Task: estimate the ML model of a learned potential result for non-crystalline Ge₀.₁₄Se₀.₂₉S₀.₅₇.
Answer: mass density ρm 2.81 g/cm^3

Q: What does ML-r2SCAN+rVV10 give for Mo(110) on a LiYF₄(112) (scheelite type) substrate (remark: this method failed a lab check)?
A: The ideal work of separation is 0.69 J m-2.

Q: What does ML-DFT (r2SCAN) give for La in hcp Co at 900 K?
A: The grain boundary segregation free energy is -1.79 eV.

Q: What does ML-r2SCAN+rVV10 give for non-crystalline Zn₀.₅₈Sn₀.₂₈Ga₀.₁₄O₁.₃₅ (remark: a learned potential made the glass)?
A: The E_form is -1.70 eV atom⁻¹.

Task: estimate the ML-DFT (r2SCAN) result for ErSi deposited on InAlAs₂(001).
Answer: specific interfacial energy -0.24 J m-2

Task: estimate the ML-r2SCAN with HSE06 band edges result for a Si substitutional on N in Sr₅Mo₂N₇ (#2) (remark: further charges may be stable).
Answer: (0/−) acceptor level above the valence band 0.95 eV

Q: What does ML-r2SCAN+rVV10 with HSE06 band edges give for Sb on Ge's site in La3CuGeSe7 (P63) (remark: further charges may be stable)?
A: The (0/−) acceptor level above the valence band is 1.41 eV.

Q: What does ML-DFT (r2SCAN) give for Pa₃Ti₇WN₁₄ (#123)?
A: The predicted Eg is 0.00 eV.

Q: What does ML-hybrid DFT (HSE06) give for LiTlPbCl₆ (#163)?
A: The predicted Eg is 2.58 eV.

Task: estimate the ML-DD-RSH-CAM result for a Nb substitutional on Ti in Ba₂TiS₄ (#62) (remark: further charges may be stable).
Answer: (+/0) donor level above the valence band 2.65 eV

Q: What does ML-hybrid DFT (HSE06) give for ordered TeCl₀.₅Br₀.₅ (#15)?
A: The predicted Eg is 1.51 eV.

Task: estimate the ML-r2SCAN+rVV10 result for amorphous Y67Al33 oxide (remark: a learned potential made the glass).
Answer: material density 4.59 g/cm^3

Q: What does ML-DFT (r2SCAN) give for CuAlS₃ (#62)?
A: The compression modulus is 72 GPa.

Q: What does ML-r2SCAN+rVV10 give for amorphous B77Ta13Ga10 oxide (remark: a learned potential made the glass)?
A: The material density is 3.14 g/cm^3.

Task: estimate the ML-r2SCAN+rVV10 with HSE06 band edges result for the cubic AlP(110)/pyroxene-type BiGaO₃(010) interface, coincidence cell 3.
Answer: valence band lineup (AlP measured from BiGaO₃) 0.58 eV

Task: estimate the ML-hybrid DFT (HSE06) result for an O substitutional on Te in Sc₂GeTe₄ (#12) (remark: further charges may be stable).
Answer: (0/−) acceptor level above the valence band 0.91 eV

Task: estimate the ML-r2SCAN+rVV10 with HSE06 band edges result for a bcc Ta(110)/tetragonal CdSiAs₂(101) stack (remark: this method failed a lab check).
Answer: n-type Schottky barrier height 0.79 eV

Q: What does ML-r2SCAN+rVV10 give for non-crystalline Ag₀.₁₂Ge₀.₂₄Te₀.₆₄ (remark: a learned potential made the glass)?
A: The E is 27.6 GPa.

Q: What does ML-DFT (r2SCAN) give for KVN₂ (#64)?
A: The static dielectric constant is 13.5.

Task: estimate the ML-r2SCAN with HSE06's shift result for non-crystalline silicon aluminum oxynitride (Al/(Si+Al) = 0.12, N/(N+O) = 0.35) (remark: a learned potential made the glass; this method failed a lab check).
Answer: predicted Tauc band gap 5.50 eV

Q: What does ML-r2SCAN+rVV10 with HSE06 band edges give for the cubic Ge(110)/rhombohedral KTbS₂(101̄4) interface (remark: 4f levels left out)?
A: The valence band lineup (Ge measured from KTbS₂) is 2.06 eV.

Q: What does ML-DFT (r2SCAN) give for Mg₂TiRh₃ (#65)?
A: The bulk resistivity at room temperature is 6.1 uOhm cm.

Task: estimate the ML-r2SCAN+rVV10 result for C4H10N2O10V (C2/c).
Answer: compression modulus 27.7 GPa

Task: estimate the ML-DFT (r2SCAN) result for ScPdZn4 (F-43m).
Answer: compression modulus 118 GPa